Machine-learning estimates, not calculations

| formula | method | work of separation [J/m²] |
|---|---|---|
| PtGe₂ (110) deposited on Mg (10-10) | ML-estimated r2SCAN+rVV10 | 1.56 |
| F-43m InP(100) on F-43m BeTe(100) | ML-estimated r2SCAN+rVV10 | 2.02 |
| Pa-3 PdAs2(100) on Pm-3m PrCd(100) | ML-estimated r2SCAN+rVV10 | 2.77 |
| P-3m1 TiTe2(0001) on P63/mmc V2GaC(0001) | ML-estimated r2SCAN+rVV10 | 2.12 |